Machine-learning estimates, not calculations

formula	method	work of separation per unit area [J/m2]
TbNiSb(110) grown on hafnium silicate (101)	ML-estimated r2SCAN+rVV10	1.84
silicon(100) grown on magnesium scandium sulfide (100)	ML-estimated r2SCAN+rVV10	1.37